# A fitted model's guesses for materials that may not exist (not first-principles results)

Compound  Space group  System  Method  Result
Cu2ZnSnS4(100)/tetragonal PbTiO3(100)  -  -  ML-r2SCAN+rVV10  d_min (film–substrate) 2.5 Å
RaHCl  No. 129  300 K  ML-r²SCAN  lattice thermal diffusivity 2.4 mm²/s
Y4Cu2AuSb8  No. 121  -  ML-r²SCAN  Fermi-level density of states g(EF) in the presence of SOC 0.32 per eV per atom
Sr3BiCuTi3O12  Cc  -  ML-r2SCAN + spin-orbit coupling  spin splitting of the valence band 1.3 meV